Rough figures, taken from calculations and perturbed at random

approximate HSE06 predicts that substitutional magnesium on the hafnium site paired with substitutional tin on the hafnium site in monoclinic HfO$_2$ [No. 14] has an association energy for ($\mathrm{Mg_{Hf}}$–$\mathrm{Sn_{Hf}}$) (q = 0) from $\mathrm{Mg_{Hf}}$ (q = 0) + $\mathrm{Sn_{Hf}}$ (q = 0) (energy cost of separating the pair) of 0.49 eV.
approximate HSE06 gives substitutional copper on the gallium site paired with a gallium-on-arsenic antisite defect in zincblende GaAs [No. 216] (remark: Cu_Ga–Ga_As can rearrange into a lower defect) an association energy for ($\mathrm{Cu_{Ga}}$–$\mathrm{Ga_{As}}$) (q = -2) from $\mathrm{Cu_{Ga}}$ (q = -1) + $\mathrm{Ga_{As}}$ (q = -1) (energy cost of separating the pair) of 0.65 eV.
approximate HSE06 predicts that substitutional silicon on the aluminum site paired with substitutional zirconium on the aluminum site in w-AlN has an association energy for ($\mathrm{Si_{Al}}$–$\mathrm{Zr_{Al}}$) (q = +1) from $\mathrm{Si_{Al}}$ (q = +1) + $\mathrm{Zr_{Al}}$ (q = 0) (energy cost of separating the pair) of 0.31 eV.
approximate HSE06 gives B on C's site next to interstitial H in C [Fd-3m] an association energy for ($\mathrm{B_{C}}$–$\mathrm{H_{i}}$) (q = 0) from $\mathrm{B_{C}}$ (q = -1) + $\mathrm{H_{i}}$ (q = +1) (energy cost of separating the pair) of 2.73 eV.
approximate HSE06 gives substitutional sulfur on the carbon site paired with an interstitial fluorine atom in 4H-SiC an association energy for ($\mathrm{S_{C}}$–$\mathrm{F_{i}}$) (q = -1) from $\mathrm{S_{C}}$ (q = 0) + $\mathrm{F_{i}}$ (q = -1) (energy cost of separating the pair) of 0.77 eV.
approximate HSE06 predicts that a substitutional sulfur impurity paired with a substitutional tin impurity in diamond-cubic Ge has an association energy for ($\mathrm{S_{Ge}}$–$\mathrm{Sn_{Ge}}$) (q = +2) from $\mathrm{S_{Ge}}$ (q = +2) + $\mathrm{Sn_{Ge}}$ (q = 0) (energy cost of separating the pair) of 0.17 eV.
approximate HSE06 predicts that substitutional scandium on the hafnium site paired with substitutional titanium on the hafnium site in HfZrO$_4$ [No. 7] (modeled as an ordered alloy) (remark: the host may rearrange around Sc_Hf–Ti_Hf(+2); the host may rearrange around Sc_Hf(+1)) has an association energy for ($\mathrm{Sc_{Hf}}$–$\mathrm{Ti_{Hf}}$) (q = +2) from $\mathrm{Sc_{Hf}}$ (q = +1) + $\mathrm{Ti_{Hf}}$ (q = +1) (energy cost of separating the pair) of -0.18 eV.
approximate HSE06 predicts that Mn on Ga's site next to Si on Ga's site in wurtzite GaN [P63mc] has an association energy for Fermi level at the conduction band minimum (energy cost of separating the pair) of 0.36 eV.